Machine-learning estimates, not calculations

hexagonal La$_{2}$O$_{3}$, copper–oxygen complex (Cu$_{\mathrm{La}}$–O$_{\mathrm{i}}$) by surrogate HSE06 → association energy (Cu$_{\mathrm{La}}^{1-}$ + O$_{\mathrm{i}}^{0}$ → (Cu$_{\mathrm{La}}$–O$_{\mathrm{i}}$)$^{1-}$, energy cost of separating the pair) 0.51 eV
anatase TiO2 (space group I41/amd), interstitial Cl next to interstitial N by surrogate HSE06 → association energy (Cl$_{\mathrm{i}}^{1+}$ + N$_{\mathrm{i}}^{1+}$ → (Cl$_{\mathrm{i}}$–N$_{\mathrm{i}}$)$^{2+}$, energy cost of separating the pair) 0.39 eV
monoclinic ZrO$_{2}$ (space group #14), aluminum–tungsten complex (Al$_{\mathrm{Zr}}$–W$_{\mathrm{Zr}}$) by estimated HSE06 → association energy (Al$_{\mathrm{Zr}}^{1-}$ + W$_{\mathrm{Zr}}^{1-}$ → (Al$_{\mathrm{Zr}}$–W$_{\mathrm{Zr}}$)$^{2-}$, energy cost of separating the pair) -0.07 eV
α-Al2O3 (space group R-3c), Be on Al's site next to In on Al's site by ML-estimated HSE06 → association energy (Be$_{\mathrm{Al}}^{1+}$ + In$_{\mathrm{Al}}^{0}$ → (Be$_{\mathrm{Al}}$–In$_{\mathrm{Al}}$)$^{1+}$, energy cost of separating the pair) 0.29 eV
ZnO, gallium–magnesium complex (Ga$_{\mathrm{Zn}}$–Mg$_{\mathrm{Zn}}$) by estimated HSE06 → association energy (Ga$_{\mathrm{Zn}}^{1+}$ + Mg$_{\mathrm{Zn}}^{0}$ → (Ga$_{\mathrm{Zn}}$–Mg$_{\mathrm{Zn}}$)$^{1+}$, energy cost of separating the pair) -0.02 eV
monoclinic HfO$_{2}$ (space group #14), yttrium–chromium complex (Y$_{\mathrm{Hf}}$–Cr$_{\mathrm{i}}$) by ML-estimated HSE06 → association energy (Fermi level at the conduction band minimum, energy cost of separating the pair) -0.2 eV
BN (space group F-43m), As on B's site next to Ta on B's site by ML-predicted HSE06 → association energy (As$_{\mathrm{B}}^{0}$ + Ta$_{\mathrm{B}}^{1-}$ → (As$_{\mathrm{B}}$–Ta$_{\mathrm{B}}$)$^{1-}$, energy cost of separating the pair) 1.8 eV
ordered Hf$_{0.5}$Zr$_{0.5}$O$_{2}$ (space group #7), tantalum–tantalum complex (Ta$_{\mathrm{Hf}}$–Ta$_{\mathrm{Hf}}$), alloy with ordered site occupancy by surrogate HSE06 → association energy (Ta$_{\mathrm{Hf}}^{0}$ + Ta$_{\mathrm{Hf}}^{1+}$ → (Ta$_{\mathrm{Hf}}$–Ta$_{\mathrm{Hf}}$)$^{1+}$, energy cost of separating the pair) 0.16 eV